1. Mn3La4Sr8 in R-3m, rhombohedral: ML-r2SCAN+rVV10 ωp,max 1.46 eV